# Values estimated by a neural network for known or invented materials

Q: What does an ML model of a learned potential give for a-Al₀.₆₂Si₀.₂₆Sc₀.₁₂O₁.₆₃?
A: The volumetric mass density is 2.81 g/cm³.

Q: What does an ML model of a learned potential give for a-Si₀.₁₄Te₀.₄₉Se₀.₃₇?
A: The volumetric mass density is 4.58 g/cm³.

Q: What does an ML model of a learned potential give for amorphous Ge34As30S36?
A: The volumetric mass density is 3.84 g/cm³.

Task: estimate the ML model of a learned potential result for a-Al₀.₄₂Ta₀.₄₁Si₀.₁₇O₁.₉₉₅.
Answer: volumetric mass density 4.74 g/cm³